Formula  Functional  Interfacial energy [J m-2]
LaPd$_3$ in contact with InGaAs$_2$(110)  ML-r2SCAN meta-GGA  0.0
LaZn5 on AlSb(001)  ML-r2SCAN meta-GGA  0.2
AuSb2 on diamond(001)  ML-r2SCAN meta-GGA  4.4
ScAg$_4$ in contact with AlGaN$_2$(000-1)  ML-r2SCAN meta-GGA  0.8